Surrogate-model predictions

Q: What does estimated r2SCAN+rVV10 give for Cmcm ScGe2(010) on R-3m Ba3Nb2O8(01-12) (remark: this method failed a lab check: work of separation)?
A: The work of separation is 1.1 J/m².

Task: estimate the estimated r2SCAN+rVV10 result for P21/m Ir4Si5(001) on I-42m Cu2CdGeTe4(001) (remark: this method failed a lab check: work of separation).
Answer: work of separation 1.4 J/m²

Task: estimate the estimated r2SCAN+rVV10 result for I41md TaP(101) on R-3m CdCN2(11-20) (remark: this method failed a lab check: work of separation).
Answer: work of separation 1.26 J/m²

Q: What does estimated r2SCAN+rVV10 give for RuO2(110) deposited on hexagonal BN(0001) (remark: this method failed a lab check: work of separation)?
A: The work of separation is 0.47 J/m².

Q: What does estimated r2SCAN+rVV10 give for K2O(110) deposited on KCl(100)?
A: The work of separation is 0.43 J/m².

Task: estimate the estimated r2SCAN+rVV10 result for CaMoO4(001) deposited on InF3(10-14).
Answer: work of separation 1.18 J/m²

Task: estimate the estimated r2SCAN+rVV10 result for BaMoO3(111) deposited on LiCoO2(0001) (remark: this method failed a lab check: work of separation).
Answer: work of separation 2.5 J/m²

Q: What does estimated r2SCAN+rVV10 give for P42/mnm IrO2(101) on P4/mmm CoPt(100)?
A: The work of separation is 3.25 J/m².